Estimates for ideal, clean interfaces

Within surrogate r2SCAN+rVV10, TiB2(10-11) with a TiGe2(111) overlayer is found to have an ideal work of separation (W_sep) of 2.55 J m⁻².